Machine-learning estimates, not calculations

[ML-r2SCAN+rVV10] Zr(0001)/LiF(001) (rock salt structure) (remark: this method failed a lab check: a work of adhesion's change between two substrates): work of separation = 0.54 J/m²
[ML-r2SCAN+rVV10] TaC(100) (Fm-3m)/ZnSe2(100) (Pa-3) junction (remark: this method failed a lab check: work of separation): work of separation = 0.98 J/m²
[ML-r2SCAN+rVV10] P42/mnm TaO2(110) on Fm-3m Al(111): work of separation = 1.66 J/m²
[ML-r2SCAN+rVV10] Hf5Te4(100) (I4/m)/Nb5Ge3(101) (I4/mcm) junction: work of separation = 1.72 J/m²
[ML-r2SCAN+rVV10] NbP(103) (I41md)/NbPd3(001) (I4/mmm) junction: work of separation = 3.93 J/m²
[ML-r2SCAN+rVV10] Sr4P2O(001) (I4/mmm)/IrF3(10-11) (R-3c) junction: work of separation = 3.26 J/m²
[ML-r2SCAN+rVV10] PdCoO2(0001) (R-3m)/TbZn(110) (Pm-3m) junction: work of separation = 5.06 J/m²
[ML-r2SCAN+rVV10] I4/mmm Sr2ZnN2(110) on Fm-3m MgSe(100): work of separation = 0.68 J/m²